Estimated by a model fitted to DFT

When B substituting for Ge next to a N interstitial defect in zinc-blende SiGe (chemically ordered alloy) is calculated with ML-DFT-HSE06, the binding energy (positive if they attract) (B_Ge(-1) + N_i(+1) → B_Ge–N_i(0)) is 1.05 eV. We ran surrogate DFT-HSE06 on Al substituting for Si next to N substituting for Si in 3C-SiC [F-43m] and found that its binding energy (positive if they attract) (Al_Si(-1) + N_Si(+1) → Al_Si–N_Si(0)) is 0.66 eV. We ran ML-predicted DFT-HSE06 on a vacancy of W next to interstitial O in 2H-WS2 [P63/mmc] and found that its binding energy (positive if they attract) (v_W(0) + O_i(0) → v_W–O_i(0)) is 1.35 eV. When Si substituting for N next to a H interstitial defect in GaN (gallium nitride) is calculated with ML-predicted DFT-HSE06, the binding energy (positive if they attract) (Fermi level at the conduction band's bottom) is 0.64 eV.